LaDy3Pt4C6N2 (space group R-3m) / ML-r2SCAN / resistivity at 300 K: 55 μΩ cm
Al3Si4NiPd2Pt6 (space group Immm), Al–Si antisite pair, charge: 0 / ML-r2SCAN / energy to exchange two nearby atoms: 0.04 eV